# Values estimated by a neural network

Calculations on La2Pt5Ge (I4mm) with ML-DFT (r2SCAN) yield a minimum plasma frequency of 2.0 eV.
Calculations on Mn₆As₂Al (C2/m, monoclinic) with ML-DFT (r2SCAN) yield a minimum plasma frequency of 1.7 eV.
Calculations on Pr5Ga4Si5Mo3 (Cccm) with ML-DFT (r2SCAN) yield a minimum plasma frequency of 1.5 eV.
Calculations on PdCuAl₃ (P3m1, trigonal) with ML-DFT (r2SCAN) yield a minimum plasma frequency of 4.9 eV.
With ML-DFT (r2SCAN), we obtain for Ru₂CrAl (P4/mmm, tetragonal) a minimum plasma frequency of 2.2 eV.
With ML-DFT (r2SCAN), we obtain for Y4Au2Zn (R-3m) a minimum plasma frequency of 2.4 eV.
With ML-DFT (r2SCAN), we obtain for IrCr₂S₄ (C2/m, monoclinic) a minimum plasma frequency of 0.9 eV.
With ML-DFT (r2SCAN), we obtain for BaScMg₂ (P4/mmm, tetragonal) a minimum plasma frequency of 2.6 eV.
With ML-DFT (r2SCAN), we obtain for Y2Zn5PtAu2 (P21/m) a minimum plasma frequency of 3.1 eV.
Calculations on La₂Pt₄Sn₃Bi (P4̄m2, tetragonal) with ML-DFT (r2SCAN) yield a minimum plasma frequency of 3.1 eV.
With ML-DFT (r2SCAN), we obtain for Y₂Pd₃Ga₄Al (P31m, trigonal) a minimum plasma frequency of 3.6 eV.
With ML-DFT (r2SCAN), we obtain for YHfS₂ (R3m, rhombohedral) a minimum plasma frequency of 2.6 eV.
Calculations on PtZn3Al3 (R-3m) with ML-DFT (r2SCAN) yield a minimum plasma frequency of 5.3 eV.
Calculations on MoFe₂MgN (Pc, monoclinic) with ML-DFT (r2SCAN) yield a minimum plasma frequency of 1.6 eV.
Calculations on TaNb₂Ga₃Ru₃C₃ (Cm, monoclinic) with ML-DFT (r2SCAN) yield a minimum plasma frequency of 2.1 eV.
With ML-DFT (r2SCAN), we obtain for YV5Ga6 (P2/m) a minimum plasma frequency of 1.6 eV.
With ML-DFT (r2SCAN), we obtain for RhIn₂Ga₉ (P4/mmm, tetragonal) a minimum plasma frequency of 5.2 eV.
With ML-DFT (r2SCAN), we obtain for NiPt₂Pd (P4₂/mmc, tetragonal) a minimum plasma frequency of 5.9 eV.
With ML-DFT (r2SCAN), we obtain for Ba3Cu4Zn7 (R3m) a minimum plasma frequency of 2.7 eV.
Calculations on ZrTi₂ (Cmcm, orthorhombic) with ML-DFT (r2SCAN) yield a minimum plasma frequency of 2.5 eV.
With ML-DFT (r2SCAN), we obtain for Sr₄Ni₅Ge₂ (P2/m, monoclinic) a minimum plasma frequency of 1.4 eV.
With ML-DFT (r2SCAN), we obtain for Zr₂Pt₂Mg (Cmmm, orthorhombic) a minimum plasma frequency of 3.3 eV.
With ML-DFT (r2SCAN), we obtain for Ca₃Pd₄Ga₇ (C2/m, monoclinic) a minimum plasma frequency of 3.0 eV.
Calculations on InRhYGe₂ (I4̄m2, tetragonal) with ML-DFT (r2SCAN) yield a minimum plasma frequency of 3.2 eV.
Calculations on Ba₂TaTe₂S₂ (I4/mmm, tetragonal) with ML-r2SCAN+rVV10 yield a minimum plasma frequency of 0.9 eV.
Calculations on Y2Ba4RuPt (Amm2) with ML-DFT (r2SCAN) yield a minimum plasma frequency of 1.4 eV.
With ML-DFT (r2SCAN), we obtain for Ti14AlZn7Ga7W4 (C2) a minimum plasma frequency of 1.4 eV.
With ML-DFT (r2SCAN), we obtain for Ti₂GeN (P6₃/mmc, hexagonal) a minimum plasma frequency of 3.7 eV.
With ML-DFT (r2SCAN), we obtain for Ti₆V₅Cu (Immm, orthorhombic) a minimum plasma frequency of 1.9 eV.
Calculations on ZrV₂Ta (P4/mmm, tetragonal) with ML-DFT (r2SCAN) yield a minimum plasma frequency of 2.7 eV.
With ML-DFT (r2SCAN), we obtain for Tb₂CoPdAl₄ (Amm2, orthorhombic) a minimum plasma frequency of 2.8 eV.
With ML-DFT (r2SCAN), we obtain for CuNbS2 (Pmmm) a minimum plasma frequency of 1.3 eV.